Provenance: each value below was estimated by a machine-learned model emulating the named method, and none was calculated or measured. Some random noise has been added.

Evaluating the work of separation for Zn(0001) on MoSi2(110) (molybdenum disilicide type) with 11.3 atoms/nm² of Cr where the two meet (remark: this method has passed no lab check, and failed one on pairs that react) with surrogate r²SCAN+rVV10 gives 4.0 J/m2.
The predicted relaxed interfacial work of separation for an interface holding N at 3/4 monolayer coverage between Nb(110) and CaF2(111) (fluorite type) (remark: this method failed a lab check: a work of adhesion's change between two substrates), using surrogate r²SCAN+rVV10, is about 0.81 J/m2.
The surrogate r2SCAN meta-GGA functional places the relaxed work of separation for Pd(111)/HfO2(210) (polar orthorhombic hafnia structure) with O at 10.5 atoms per nm² between film and substrate (remark: not checked against measurements) at 0.7 J/m2.
Surrogate r2SCAN meta-GGA work of separation after relaxation for Cr(110) deposited over 0.81 ML of P on Pb-terminated PbTiO3(100) (tetragonal perovskite type) (remark: not checked against measurements): 0.2 J/m2.
Turning to the Cd(0001)/B-terminated ZrB2(0001) (aluminium diboride type) stack with F at 11.5 atoms per nm² between the layers (remark: this method has passed no lab check, and failed one on pairs that react), the surrogate r²SCAN+rVV10 work of adhesion (energy per area to part the interface into relaxed surfaces, leaving the impurity where the energy is lower) amounts to about 1.69 J/m2.
For CoAl(110) on Ta-terminated TaN(10-11) (tungsten carbide structure) with O at a dose of 1.3e15 cm^-2 trapped beneath the film (remark: not checked against measurements), surrogate r2SCAN meta-GGA gives the relaxed separation work (lower of the values for leaving the impurity on the film or on the substrate) as 1.5 J/m2.
Applied to the Os(0001)-on-ZnO(10-10) (wurtzite type) interface carrying 6.0e14 atoms/cm² of S (remark: this method failed a lab check: a work of adhesion's change between two substrates), surrogate r²SCAN+rVV10 gives the work of adhesion (energy per area to part the interface into relaxed surfaces, leaving the impurity where the energy is lower) as 0.5 J/m2.
As for the interface between Tl(0001) and B-terminated TaB2(0001) (aluminium diboride type) containing C at 13.5 atoms per nm² (remark: not checked against measurements), the relaxed separation work with surrogate r2SCAN meta-GGA comes out at about 0.1 J/m2.
Within the surrogate r²SCAN+rVV10 approximation, the relaxed work of separation (impurity left on the energetically preferred surface) for Bi(0001)/Sc2O3(110) (bixbyite type) with B at an areal density of 3.7 nm^-2 between film and substrate (remark: this method failed a lab check: a work of adhesion's change between two substrates) takes the value about 0.52 J/m2.
We report the surrogate r2SCAN meta-GGA relaxed separation energy per unit area for the interface between Cu(001) and C-terminated WC(0001) (tungsten carbide type) containing S at a coverage of 0.12 ML (remark: not checked against measurements) as about 3.3 J/m2.
Next is Au(001)/VB(111) (CrB type) with B at an areal density of 11.4 nm^-2 between film and substrate (remark: not checked against measurements), where surrogate r2SCAN meta-GGA puts the relaxed adhesion energy (work per area to split the interface, minimized over which surface keeps the impurity) at 2.3 J/m2.
The surrogate r²SCAN+rVV10 impurity-modified work of separation for the interface between Mo(110) and CaO(110) (rock salt type) containing H at a dose of 6.2e14 cm^-2 (remark: this method failed a lab check: a work of adhesion's change between two substrates) is 1.3 J/m2.
The entry for the Mo(110)-on-Si-terminated CoSi(111) (FeSi type) interface carrying a sheet density of 2.0e14 Si atoms per cm² (remark: this method has passed no lab check, and failed one on pairs that react) records the surrogate r²SCAN+rVV10 work of adhesion (energy per area to part the interface into relaxed surfaces, leaving the impurity where the energy is lower) as about 3.9 J/m2.
The surrogate r²SCAN+rVV10 value of the relaxed film-substrate work of separation for the Pd(111)/Hf-terminated SrHfO3(101) (orthorhombic perovskite type) stack with an amount of B equivalent to 0.57 ML between the layers (remark: this method failed a lab check: a work of adhesion's change between two substrates) is 1.39 J/m2.
Next is Hf-terminated HfB2(0001) (aluminium diboride type) coated with K(110), with 1.17 ML of F at the boundary (remark: not checked against measurements), where surrogate r2SCAN meta-GGA puts the relaxed work of adhesion at 0.7 J/m2.
